Estimates, from a fitted model

For each compound: ML-estimated elastic constant C12 [GPa]; ML-estimated Young's modulus [GPa]; ML-estimated energy of formation [eV/atom]; ML-estimated volume modulus [GPa]
Al0.8Co6.32W0.8448Mo0.0352 = 170 267 -0.09 209
Ba1 Pt2 S5 = 47 54 -0.86 51
PbMg0.75Ta0.25O3 = 80 151 -2.03 122
Ca1 N1 [Fm-3m] = 28 102 -0.80 67
Ga0.84Sn0.16 = 39 52 -0.01 58
Mg1 O6 Sr1 Ti2 = 110 269 -3.37 171
Cr2 O4 Pd1 [Fd-3m] = 160 168 -1.89 176
Fe2.925Ba0.081Mg0.069Ga1.71Cu0.19Si3O12 = 110 197 -2.45 169